Approximate values from a learned model for known or invented materials (not first-principles results).

* Zr2Hf3Sb4 in P212121, no. 19: ML-r2SCAN shear elastic modulus 56 GPa
* Cd(0001) bonded to N-terminated TaN(11−21) (ε-TaN structure): ML-r²SCAN+rVV10 (remark: this method failed a lab check) interfacial work of separation 1.3 J/m²
* Sc(0001) bonded to WB(110) (α-MoB type): ML-r²SCAN+rVV10 (remark: this method failed a lab check) interfacial work of separation 4.1 J/m²
* BiAg2SbSe4 in Imma, no. 74: ML-HSE06 electronic dielectric constant 19
* ordered Hf0.5Ti0.5O2 in I41md, no. 109, hydrogen interstitial defect (H_i): an ML model of the study of a defect (r²SCAN, against HSE06's band edges, with one trapped carrier's self-interaction removed) (remark: further charges may be stable) mid-gap defect formation energy in the most favourable chemical-potential limit 0.0 eV
* BiSnY3Li3Sb2Se2 in P3, no. 143, (10-10) facet: ML-r²SCAN+rVV10 vacuum work function 3.7 eV
* Fm-3m TbN(100)/Fm-3m PbS(110) junction: ML-r²SCAN+rVV10 (remark: this method failed a lab check) interfacial work of separation 0.8 J/m²
* K0.5Ag0.5NbO3/SrZrO3, coherently strained to (001)-oriented BiLuO3: an ML model of a dielectric-dependent hybrid+SOC (remark: this method failed a lab check) conduction band offset of SrZrO3 with respect to K0.5Ag0.5NbO3 2.4 eV